Estimates from a network trained on simulations for materials that may not exist:

ML-r²SCAN run on Zr5Mn4Ir intermetallic (space group P4/mmm, #123) finished: interband part of Im ε(ω) at a photon energy of 0.75 eV = 54
ML-r²SCAN run on Be6Fe3Ni2Ir3Rh12 (space group Cm, #8) finished: interband part of Im ε(ω) at a photon energy of 0.75 eV = 69
ML-r²SCAN run on Sr3Ga9Ir4Ru2 intermetallic (space group I4/mmm, #139) finished: interband part of Im ε(ω) at a photon energy of 0.75 eV = 26.8
ML-r²SCAN run on Ca4Zn3Cu3AgSn8Pd (space group Cm, #8) finished: interband part of Im ε(ω) at a photon energy of 0.75 eV = 40.5
ML-r²SCAN run on La4Ga4Ni5Ir intermetallic (space group C2/m, #12) finished: interband part of Im ε(ω) at a photon energy of 0.75 eV = 47.1
ML-r²SCAN run on Mg8RhCa2 intermetallic (space group C2/m, #12) finished: interband part of Im ε(ω) at a photon energy of 0.75 eV = 62
ML-r²SCAN run on V4SnN2Te (space group P-6m2) finished: interband part of Im ε(ω) at a photon energy of 0.75 eV = 47.0
ML-r²SCAN run on Mn5CuIn2 intermetallic (space group Pbam, #55) finished: interband part of Im ε(ω) at a photon energy of 0.75 eV = 47.8
ML-r²SCAN run on ScNb10Co4Ge11B2 (space group P31m, #157) finished: interband part of Im ε(ω) at a photon energy of 0.75 eV = 39.7
ML-r²SCAN run on calcium zinc silicide Ca2Zn7Si (space group P-4m2, #115) finished: interband part of Im ε(ω) at a photon energy of 0.75 eV = 39.5
ML-r²SCAN run on MgCo4Pd intermetallic (space group F-43m, #216) finished: interband part of Im ε(ω) at a photon energy of 0.75 eV = 57
ML-r²SCAN run on ScAgVGa intermetallic (space group Amm2, #38) finished: interband part of Im ε(ω) at a photon energy of 0.75 eV = 36.2